Rough figures, taken from calculations and perturbed at random.

Density functional theory with approximate r²SCAN+rVV10 with HSE06 band edges puts the valence band step from RuSi to Mg₂Ge for Fm-3m Mg2Ge(110) on P213 RuSi(110) at -0.7 eV.
Question: For vacancy-mediated aluminum diffusion on the gallium sublattice in zinc-blende gallium monoarsenide (triply negative), what is the maximum saddle-point energy of jumps in which the solute moves in approximate hybrid DFT (HSE06)? Answer: 2.00 eV.
When P on Ge's site next to S on Ge's site in diamond-cubic Ge (Fd-3m) is treated with approximate hybrid DFT (HSE06), the binding energy for neutral defects (positive = bound) is 0.9 eV.
If you need the interface segregation energy with respect to a bulk-like site in Si₀.₅Ge₀.₅ for H (interstitial) at the boundary between the Si₀.₅Ge₀.₅ layer and the underlying Si(111) (incorporated dose: 1.95x10^14 at/cm2) (remark: the alloy is an ordered stand-in), approximate hybrid DFT (HSE06) gives -0.03 eV.
[approximate hybrid DFT (HSE06)] The binding energy for E_F at midgap (positive = bound) for the manganese–arsenic complex (Mn_Ga–As_N) in wurtzite gallium mononitride (P6₃mc, no. 186) is 1.07 eV.
At the approximate HSE06 with spin–orbit coupling level, the conduction band step from GaN to In₀.₃₇₅Al₀.₅Ga₀.₁₂₅N for GaN/In₀.₃₇₅Al₀.₅Ga₀.₁₂₅N on ZnO(0001) is -0.71 eV.
Within the approximate PBE0 approximation, the E(+1/-1) - E_VBM for Li on Zn's site next to a vacancy of O in wurtzite ZnO (P63mc) takes the value about 2.35 eV.
[approximate r²SCAN+rVV10] The work of separation for Al₅C₃N(0001) with a rhombohedral MoS₂(0001) overlayer is 0.52 J/m².
Using approximate r²SCAN with HSE06 band edges, we find that the p-type Schottky barrier for a film of Ru₂B₃ on ZnO(0001) (remark: this method failed its lab check) is 3.0 eV.
Within the approximate DFT (r2SCAN) approximation, the E_m (3D, upper bound) for diffusion of interstitial zirconium in rhombohedral yttrium oxide fluoride (doubly positive, unpaired electrons: 2) (remark: In r2SCAN the search met a form with two or more host atoms on other elements' sites, 4.4 eV under the path's top; If the spin changes on the way, to 0 unpaired electrons, the barrier in r2SCAN could be as low as 4.44 eV; If the spin changes on the way, to 0 unpaired electrons, the barrier in HSE06 could be as low as 4.43 eV) takes the value about 5.00 eV.
In the approximate DFT (r2SCAN) description of Na on Ca's site in CaF2 (Fm-3m), the E(0/-1) - E_VBM is about 0.6 eV.
For KTaO₃/LaAlₓLu₁₋ₓO₃ (x = 0.75) on SrTiO₃(001), the valence band step from LaAl₀.₇₅Lu₀.₂₅O₃ to KTaO₃ at the approximate dielectric-dependent hybrid with spin–orbit coupling level of theory is about -0.36 eV.
